These notes report only estimates from a machine-learned model of what the named methods would give, not calculations or measurements. Some random noise has been added.

The estimated HSE result for the overall cluster binding energy (all species neutral, positive when more stable than the fully separated parts) of the PBe2V cluster in diamond-cubic Ge (Fd-3m) is 2.7 eV.
Question: For an extra zirconium atom between lattice sites added to a dopant-vacancy complex of composition TeV in diamond cubic Si (Fd-3m) (remark: all defects neutral), what is the stepwise interstitial binding energy in estimated HSE? Answer: about 2.9 eV.
According to estimated HSE, the binding energy of the added interstitial for the defect in silicon made by adding interstitial aluminum to the In4V complex (remark: all defects neutral) equals 1.6 eV.
Method: estimated HSE; property: binding energy (positive if they attract) (between neutral defects); structure: a complex of an interstitial W atom and an interstitial Au atom (W(i)–Au(i)) in zinc-blende SiGe (ordered arrangement of the alloy atoms); value: 0.7 eV.
When the Br-P pair (Br_Si–P_Si) in zinc blende SiGe (compositionally ordered alloy) is treated with estimated HSE, the pair binding energy (positive means attraction) for neutral pair from neutral constituents is 0.9 eV.
Estimated HSE | the Be2MgV cluster in Ge | full dissociation energy (cost of separating the cluster into a vacancy and individual dopants, all neutral) | 3.0 eV
Q: What is the estimated HSE binding energy (positive if they attract) (between neutral defects) for a Hf interstitial neighboring N on a lattice site in diamond cubic silicon? A: 2.57 eV.
Estimated HSE puts the interstitial detachment energy (cost of moving the added interstitial far from the cluster, all species neutral) for zinc at an interstitial site trapped by a vacancy decorated with one Ga on adjacent substitutional sites in germanium at 4.2 eV.
The estimated HSE prediction for the interstitial trapping energy of diamond-cubic germanium containing the B_i defect attached to a single Al4V defect (remark: all defects neutral) is 4.5 eV.
The full dissociation energy (cost of separating the cluster into a vacancy and individual dopants, all neutral) for a monovacancy with two Bi and one C substituted in its first shell in diamond-cubic germanium, according to estimated HSE, is 4.00 eV.
